Surrogate-model predictions

formula & symmetry & case & theory & remark & result \\
\hline
zinc-blende BN & - & Fe_B-S_N complex & surrogate HSE06 & shallow levels aren't counted & E(+1/0) − E_VBM 2.8 eV \\
HfO2 & Pca21 & Y on the Hf site paired with a F interstitial & ML-predicted HSE06 & shallow levels aren't counted & energy of the -1/-2 transition above the valence band top 1.4 eV \\
silicon & - & Au_Si-Cl_i pair & estimated HSE06 & shallow levels aren't counted & transition level above valence band (0/-1) 0.88 eV \\
4H-SiC & - & F substituting for C immediately neighbouring a single F atom replacing C & estimated HSE06 & shallow levels aren't counted & transition level above valence band (+2/0) 2.15 eV \\
wurtzite AlN & P63mc & complex of a C_Al substitution and interstitial nitrogen & surrogate HSE06 & shallow levels aren't counted & (+3/+2) level measured from the valence band maximum 0.45 eV \\
HfZrO4 & Pc & Li atom at an interstitial site beside O replacing a Zr atom, an ordered alloy & ML-estimated HSE06 & shallow levels aren't counted & transition level above valence band (-1/-2) 3.9 eV \\
zircon-type ZrSiO4 & - & K_Si-P_Si complex & ML-estimated HSE06 & shallow levels aren't counted & location of ε(0/-1) above the valence band edge 2.34 eV \\
baddeleyite (ZrO2) & - & Ba in place of one Zr atom paired with N in place of one O atom & ML-predicted HSE06 & shallow levels aren't counted & ε(0/-1) − E_V 2.24 eV \\
β-Ga2O3 & - & Li_Ga-Be_i pair & estimated HSE06 & shallow levels aren't counted & thermodynamic +2/+1 level above the valence band 0.37 eV \\
corundum (Al2O3) & - & Mo at a site normally held by Al and Mo at a site normally held by Al side by side & surrogate HSE06 & shallow levels aren't counted & ε(+4/+3) − E_V 1.84 eV \\
cubic Sc2O3 & Ia-3 & Lu substituting for Sc next to Li at a site normally held by Sc & ML-estimated HSE06 & shallow levels aren't counted & +1/0 thermodynamic level (from VBM) 0.72 eV \\
hexagonal La2O3 & P-3m1 & C on O's site next to interstitial vanadium (V, which isn't a vacancy) & ML-estimated HSE06 & shallow levels aren't counted & transition level above valence band (-2/-3) 5.01 eV \\
sphalerite-type CdTe & - & Cd monovacancy next to B occupying one Cd site & ML-HSE06 & shallow levels aren't counted & +1/-1 charge-state transition energy above the VBM 0.34 eV \\
zinc-blende GaAs & - & substitutional Re on the Ga site paired with the Nb_Ga substitutional defect at nearest-neighbour distance & ML-HSE06 & shallow levels aren't counted & ε(+2/+1) above the valence band maximum 0.44 eV \\
α-quartz SiO2 & - & complex of aluminum replacing a silicon atom and substitutional niobium on the silicon sublattice & ML-HSE06 & shallow levels aren't counted & +1/0 level relative to the VBM 0.5 eV \\
β-Si3N4 & P63/m & Al replacing a Si atom next to O substituting for N & ML-predicted HSE06 & shallow levels aren't counted & position of the 0/-2 level above the VBM 4.79 eV \\
wurtzite ZnO & - & Li_i defect paired with C at an interstitial site at nearest-neighbour distance & estimated HSE06 & shallow levels aren't counted & E(+3/+2) − E_VBM 0.55 eV \\
wurtzite BeO & - & single N interstitial with one K atom in an interstitial position as its nearest neighbour & estimated HSE06 & shallow levels aren't counted & E(+1/0) − E_VBM 2.98 eV \\
CaF2 & Fm-3m & Nb on Ca's site next to Te on F's site & surrogate HSE06 & shallow levels aren't counted & transition level above valence band (0/-1) 7.76 eV \\
rutile GeO2 & - & C on Ge's site next to interstitial C & ML-HSE06 & shallow levels aren't counted & +2/+1 level relative to the VBM 2.69 eV \\
C & Fd-3m & As on C's site next to interstitial Li & estimated HSE06 & shallow levels aren't counted & position of the +1/0 level above the VBM 2.81 eV \\
wurtzite GaN & - & single O atom replacing N as a nearest neighbour of one Co atom in an interstitial position & estimated HSE06 & shallow levels aren't counted & thermodynamic charge transition level (+3/+2) from the valence band 0.66 eV \\
bixbyite Y2O3 & - & extra, interstitial H atom paired with a H atom at an interstitial site & ML-predicted HSE06 & shallow levels aren't counted & 0/-2 level, VBM-referenced 4.08 eV \\
zinc-blende GaSb & - & Fe in place of one Ga atom next to Li in place of one Ga atom & estimated HSE06 & shallow levels aren't counted & transition level for -2/-3 relative to the VBM 0.29 eV \\
bixbyite In2O3 & - & nearest-neighbor pair of an extra, interstitial O atom and a Cl atom at an interstitial site & estimated HSE06 & shallow levels aren't counted & ε(+2/+1) referenced to the valence band edge 0.56 eV \\
zinc-blende InP & - & Hf substituting for In in the first coordination shell of Ni at an interstitial site & estimated HSE06 & shallow levels aren't counted & thermodynamic charge transition level (+2/+1) from the valence band 0.05 eV \\
cubic CeO2 & - & W_Ce substitution paired with a Cl atom at an interstitial site & ML-predicted HSE06 & shallow levels aren't counted & transition level above valence band (0/-1) 3.16 eV \\
germanium & - & Ag_Ge-F_i complex & ML-estimated HSE06 & shallow levels aren't counted & +1/0 charge-state transition energy above the VBM 0 eV \\
hafnon, HfSiO4 & - & aluminum replacing a silicon atom next to beryllium at a silicon site & ML-predicted HSE06 & shallow levels aren't counted & location of ε(+1/0) above the valence band edge 0.53 eV \\
molybdenite (MoS2) & P63/mmc & substitutional Y on the Mo sublattice beside a Re_Mo substitution & ML-HSE06 & shallow levels aren't counted & (0/-1) level measured from the valence band maximum 0.23 eV \\
bulk 2H-WS2 & - & interstitial Ni next to Ca on the W sublattice & estimated HSE06 & shallow levels aren't counted & -1/-2 level, VBM-referenced 1.46 eV \\
crystalline InGaZnO4, with Ga and Zn ordered in rows & - & beryllium in place of one gallium atom paired with germanium in place of one indium atom & ML-HSE06 & shallow levels aren't counted & thermodynamic charge transition level (+2/+1) from the valence band 0.04 eV \\